Estimated by a model fitted to DFT

Within surrogate HSE06, the K–vacancy complex (K_{i}–V_{Si}) in alpha-quartz silica (#154) (remark: shallow levels aren't counted) is found to have a transition level ε(2-/3-) measured from the VBM of 5.34 eV.